Machine-learning estimates for possibly hypothetical materials (not calculations).

We ran ML-r²SCAN+rVV10 on RaMnTl4MoSe11 [P21] and found that its hole mass is 1.9 m_e.